Neural-network predictions (not first-principles results).

Compound & Functional & Remark & Result \\
\hline
W(110) on TiO2-ended SrTiO3(001) (cubic perovskite structure) & ML-r²SCAN+rVV10 & this method failed a lab check & ideal work of separation (W$_{sep}$) 2.30 J/m² \\
Al0.4375Ga0.5625As/Zn0.1875Mg0.8125S on GaAs(001) & ML-HSE06 + SOC & this method failed a lab check & E$_v$(Al$_{0.4375}$Ga$_{0.5625}$As) - E$_v$(Zn$_{0.1875}$Mg$_{0.8125}$S) 2.21 eV \\